Surrogate-model predictions for materials that may not exist (not first-principles results).

ML-r2SCAN run on hafnium palladium silicide (Hf2PdSi2) (P4/mbm) finished: bulk over shear modulus = 1.79
ML-r2SCAN run on Ta-Nb compound Ta2Nb9 (C2/m) finished: bulk over shear modulus = 5.53
ML-r2SCAN run on tantalum cobalt germanide (Ta4CoGe) (P4/mcc) finished: bulk over shear modulus = 1.72
ML-r2SCAN run on Sr2CaO2F2 (I4/mmm) finished: bulk over shear modulus = 2.01
ML-r2SCAN run on Hf-Zr-Mn-V compound Hf3ZrMn3V23 (P2) finished: bulk over shear modulus = 2.67
ML-r2SCAN+U run on GeB4O7 (Cmcm) finished: bulk over shear modulus = 1.44
ML-r2SCAN run on bismuth tantalum oxide (Bi6TaO12) (R-3) finished: bulk over shear modulus = 2.69
ML-r2SCAN+rVV10 run on Mn2Ca2AsP (P4mm) finished: bulk over shear modulus = 1.40
ML-r2SCAN run on uranium rhenium boride (UReB4) (Pbam) finished: bulk over shear modulus = 1.174
ML-r2SCAN run on MgRh4Al2Sn (R-3m) finished: bulk over shear modulus = 2.08
ML-r2SCAN run on InY4TeS2 (P2/m) finished: bulk over shear modulus = 1.82
ML-r2SCAN run on zirconium yttrium vanadium oxide (Zr4Y2VO) (Pmmm) finished: bulk over shear modulus = 1.85